{"compound": "manganese(II) tetraborate", "space_group": "Cmce", "method": "ML-r²SCAN+U", "predicted volume deformation potential of the minimum direct band gap [eV]": 0.39}
{"compound": "NiHfSb", "space_group": "F4̄3m", "method": "ML-DFT-r2SCAN", "lowest plasmon energy [eV]": 16.6}
{"compound": "Tl2SrBeH6", "space_group": "R-3", "method": "ML-r²SCAN shifted to the HSE06 gap with spin–orbit coupling", "ideal solar cell efficiency η (thickness L = 0.5 μm, direct absorption) [%]": 3.6}
{"compound": "SnPt₄Ac₂", "space_group": "P2₁/m", "method": "ML-DFT-r2SCAN", "mass density [g/cm³]": 13.5}
{"compound": "Ni(NH3)2Br2", "space_group": "C2/m", "method": "ML-r²SCAN+U+rVV10", "VB1–VB2 splitting in the spin channel of the VBM [eV]": 0.212}
{"compound": "Rb2InBr3", "space_group": "C2/c", "system": "at 300 K", "method": "ML-r²SCAN+rVV10", "median mean free path (MFP) of heat-conducting phonons [nm]": 6.1}
{"compound": "CaAs2O6", "space_group": "P-31m", "method": "ML-DFT-r2SCAN", "highest zone-center longitudinal optical phonon frequency [cm⁻¹]": 780}
{"compound": "CdBr2", "space_group": "R-3", "method": "ML-r²SCAN+rVV10", "valence-band density-of-states effective mass [m_0]": 8.7}
{"compound": "C10H9FO3", "space_group": "P21", "method": "ML-r²SCAN+rVV10 shifted to the HSE06 gap", "lowest photon energy with direct absorption coefficient α_dir ≥ 10 μm⁻¹ [eV]": 4.61}
{"compound": "Ti₁₂Ni₇Mg₂", "space_group": "P6̄", "method": "ML-DFT-r2SCAN", "mass density [g/cm³]": 5.51}
{"compound": "Au₃Pt₃Cu₄Ga₂", "space_group": "R3m", "method": "ML-DFT-r2SCAN", "interband imaginary permittivity ε″ at 1.5 eV": 16.1}
{"compound": "Fe₂MgS₄", "space_group": "Fd3̄m", "method": "ML-r²SCAN+U", "elastic constant C12 [GPa]": 70}